Machine-learning estimates, not calculations

With estimated HSE06, we obtain for a missing Ca atom paired with Ga at the Ca position in cubic CaF2 a binding energy (positive if they attract) (Ga_Ca(-1) + v_Ca(-2) → Ga_Ca–v_Ca(-3)) of -0.51 eV. Calculations on diffusion of the B_{Cd}-v_{Cd} complex in zincblende CdTe (-1 charge state) with ML-estimated r2SCAN yield a migration barrier of 2 eV. Calculations on interstitial vanadium paired with P at the O position in anatase TiO2 with estimated HSE06 yield a binding energy (positive if they attract) (Fermi level at mid-gap) of -1.11 eV. Calculations on diffusion of the H_{Si}-v_{Si} complex in diamond-cubic Si (neutral) with ML-predicted r2SCAN yield a migration barrier of 1.68 eV. With surrogate HSE06, we obtain for diffusion of the Cl_{C}-v_{C} complex in 4H-SiC (-2 charge state) a migration barrier of 3.75 eV. With ML-estimated HSE06, we obtain for La at the Al position paired with Be at the Al position in wurtzite AlN (P63mc, No. 186) (remark: shallow levels aren't counted) a transition level above valence band (+1/0) of 0.64 eV. Calculations on W on Ga's site next to a vacancy of Ga in beta-Ga2O3 (C2/m) with ML-predicted HSE06 yield a binding energy (positive if they attract) (Fermi level at the conduction band's bottom) of 0.92 eV. With estimated HSE06, we obtain for Zr at the Hf position paired with Sc at the Hf position in HfSiO4 (I41/amd, No. 141) (remark: shallow levels aren't counted) a transition level above valence band (0/-1) of 0.47 eV. With surrogate HSE06, we obtain for interstitial Li paired with P at the O position in alpha-quartz SiO2 a binding energy (positive if they attract) (P_O(+1) + Li_i(+1) → P_O–Li_i(+2)) of -0.95 eV. Calculations on Mg at the W position paired with Ca at the W position in tungstenite (WS2) (P63/mmc, No. 194) with surrogate HSE06 yield a binding energy (positive if they attract) (Ca_W(-1) + Mg_W(0) → Ca_W–Mg_W(-1)) of 1.5 eV. Calculations on Co migration by the interstitial mechanism in ZnTe (F-43m) (zinc-blende, charge +1) with surrogate r2SCAN yield a migration barrier of 0.43 eV. Calculations on a missing Be atom paired with Fe at the Be position in wurtzite BeO (P63mc, No. 186) with ML-estimated HSE06 (remark: shallow levels aren't counted) yield a transition level below conduction band (-2/-3) of 0.82 eV. Calculations on Sn on Y's site next to a vacancy of Y in cubic Y2O3 (Ia-3) with ML-HSE06 yield a binding energy (positive if they attract) (between neutral defects) of 3.37 eV. Calculations on P hopping between interstitial positions in β-Si3N4 (neutral) with ML-predicted r2SCAN yield a migration barrier of 0.56 eV. Calculations on S at the O position paired with Re at the Zr position in ZrHfO4 (Pc, No. 7) (an ordered alloy) with ML-predicted HSE06 yield a binding energy (positive if they attract) (Re_Zr(-1) + S_O(0) → Re_Zr–S_O(-1)) of 0.88 eV. With ML-HSE06, we obtain for interstitial Ni paired with Sc at the Sn position in cassiterite (SnO2) a binding energy (positive if they attract) (Sc_Sn(-1) + Ni_i(+1) → Sc_Sn–Ni_i(0)) of 0.92 eV. With surrogate HSE06, we obtain for Li at the Hf position paired with Al at the Hf position in HfO2 (Pca21, No. 29) (remark: shallow levels aren't counted) a transition level above valence band (-2/-4) of 2.14 eV. With estimated HSE06, we obtain for a substitutional Te dopant paired with a substitutional Al dopant in diamond-cubic Ge a binding energy (positive if they attract) (Al_Ge(-1) + Te_Ge(+2) → Al_Ge–Te_Ge(+1)) of 0.84 eV. With surrogate r2SCAN, we obtain for He hopping between interstitial positions in bixbyite In2O3 (+2 charge state) a migration barrier of 1.23 eV. With surrogate HSE06, we obtain for N at the Se position paired with Hf at the Zn position in cubic ZnSe (remark: shallow levels aren't counted) a transition level above valence band (+1/0) of 2.38 eV. Calculations on Sn at the Zr position paired with Be at the Zr position in monoclinic ZrO2 (P21/c, No. 14) with ML-HSE06 yield a binding energy (positive if they attract) (Fermi level at mid-gap) of 0.25 eV. Calculations on diffusion of the As_{O}-v_{O} complex in zircon-type ZrSiO4 (+1 charge state) with ML-predicted r2SCAN yield a migration barrier of 2.69 eV. Calculations on Re migration by the vacancy mechanism in Ag (Fm-3m) (fcc, on Ag's site, paired with a vacancy of Ag) with ML-estimated r2SCAN yield a migration barrier of 1.02 eV. With ML-HSE06, we obtain for Sb at the Zn position paired with C at the O position in wurtzite ZnO (remark: shallow levels aren't counted) a transition level above valence band (+1/0) of 2.14 eV. Calculations on La at the Ga position paired with As at the N position in hexagonal GaN with ML-HSE06 (remark: shallow levels aren't counted) yield a transition level above valence band (+3/+2) of 0.08 eV. Calculations on La at the In position paired with Ge at the Zn position in ZnGaInO4 (P2/m, No. 10) (an ordered alloy) with ML-predicted HSE06 yield a binding energy (positive if they attract) (Ge_Zn(+2) + La_In(0) → Ge_Zn–La_In(+2)) of 0.07 eV. With ML-predicted HSE06, we obtain for Fe on Ga's site next to interstitial Li in zinc-blende GaAs (F-43m) a binding energy (positive if they attract) (Fe_Ga(-1) + Li_i(+1) → Fe_Ga–Li_i(0)) of 0.48 eV. Calculations on a missing In atom paired with O at the As position in CuAu-type GaInAs2 (an ordered alloy) with ML-estimated HSE06 yield a binding energy (positive if they attract) (Fermi level at the conduction band's bottom) of 1.53 eV. Calculations on a substitutional Zn dopant paired with a substitutional Y dopant in C (Fd-3m, No. 227) with estimated HSE06 yield a binding energy (positive if they attract) (Y_C(0) + Zn_C(-1) → Y_C–Zn_C(-1)) of 4.78 eV. With estimated HSE06, we obtain for interstitial Li paired with interstitial F in ceria (CeO2) a binding energy (positive if they attract) (F_i(-1) + Li_i(+1) → F_i–Li_i(0)) of 0.54 eV. With ML-predicted r2SCAN, we obtain for B hopping between interstitial positions in zincblende GaSb (-1 charge state) a migration barrier of 0.71 eV. With ML-predicted HSE06, we obtain for Sc at the Si position paired with Cu at the Si position in zincblende SiGe (F-43m, No. 216) (an ordered alloy) (remark: shallow levels aren't counted) a transition level below conduction band (-2/-3) of 0.2 eV.